Learned estimates of DFT results for materials that may not exist.

GeIn2Te4 in P3, #143, substitutional Mg on the In site (Mg_In), at the chemical potential limit most favorable to the defect | ML-r²SCAN with HSE06 band edges (remark: further charges may be stable) | defect formation energy with E_F halfway between the VBM and CBM: 0.27 eV
Na3Li3Bi2S6 in P1 | ML-r²SCAN+rVV10 | shear modulus of elasticity: 14.8 GPa
amorphous Ge55In21Te17Se7 | ML-r2SCAN (remark: a learned potential made the glass) | static relative permittivity ε_r: 28.3
CdCl2(0001) [R-3m]/BaZrO3(100) [Pm-3m] interface, lattice match 2 | ML-r²SCAN+rVV10 (remark: this method failed a lab check) | interfacial work of separation: 0.30 J/m2
BeLi2Mg5Te10Tl2 in P1, #1 | ML-r²SCAN+rVV10 | formation enthalpy: -0.76 eV/atom
CoO2Ru34 in P-3m1, #164 | ML-r2SCAN | formation enthalpy: -0.04 eV/atom
BaMg3Pd2O4F4 in P4mm | ML-r2SCAN | predicted bandgap energy: 0.08 eV
Ra2LaGaS5 in Cmc21 | ML-r²SCAN+rVV10 | shear modulus of elasticity: 21.2 GPa
La4Rh3 on 6H-SiC(0001) | ML-r²SCAN with HSE06 band edges (remark: this method failed a lab check) | electron barrier height: 0.89 eV
Hf2Pd/Si(100) Schottky junction | ML-r²SCAN with HSE06 band edges (remark: this method failed a lab check) | electron barrier height: 0.29 eV
NSb3Sr6 in R-3, #148 | ML-r²SCAN+rVV10 (remark: without LO-TO splitting) | highest phonon wavenumber at q = 0 (without LO–TO splitting): 341 cm^-1
double perovskite AlCa2NbO6 | ML-HSE06 | predicted bandgap energy: 5.10 eV
BaCu2S2(101) [Pnma] on a CdSiAs2(110) [I-42d] substrate | ML-r²SCAN+rVV10 with HSE06 band edges | E_v(film) - E_v(substrate): -0.13 eV
amorphous As24Mg32S44 | ML-r2SCAN (remark: a learned potential made the glass) | static relative permittivity ε_r: 10.9
Ba2PdPt2 in Immm | ML-r2SCAN | shear modulus of elasticity: 23.3 GPa
Ir(111) on cubic perovskite-structured KTaO3(110) | ML-r²SCAN+rVV10 (remark: this method failed a lab check) | interfacial work of separation: 0.96 J/m2
Li8Na2O5 in P4/nmm, #129, O antisite on the Li site (O_Li) | ML-HSE06 (remark: further charges may be stable) | (0/-1) acceptor level above the valence band: 1.91 eV
Ag4Ba2O3 in Cmcm, #63 | ML-r2SCAN | ω_p: 2.37 eV
non-crystalline Si–As–Se (6 at.% Si, 12 at.% As and 82 at.% Se) | ML-HSE06 (remark: a learned potential made the glass) | predicted gap without tail states: 2.26 eV
SrSnO3(010) [Pnma] on a SnO2(110) [P42/mnm] substrate, lattice match 2 | ML-r²SCAN+rVV10 with HSE06 band edges | E_v(film) - E_v(substrate): 0.35 eV
crystalline Sr3TiN4/a-Al2O3 gate stack, interfacial oxygen 4.5 nm⁻² | ML-r2SCAN (remark: a learned potential made the glass) | work of adhesion W_ad for rigid separation: 2.81 J/m2
Ag2HgSiS4 in Pmn21, Ag migration by the interstitial mechanism, charge: 1, path: the easiest | ML-r²SCAN on a learned potential's paths | migration barrier: 0.17 eV
Be2SiGeAs2P2 in C2/c | ML-DD-RSH-CAM with spin-orbit coupling | predicted bandgap energy: 1.20 eV
ZrTe2(0001) [P-3m1]/Pm(0001) [P63/mmc] interface | ML-r²SCAN+rVV10 (remark: this method failed a lab check) | interfacial work of separation: 1.85 J/m2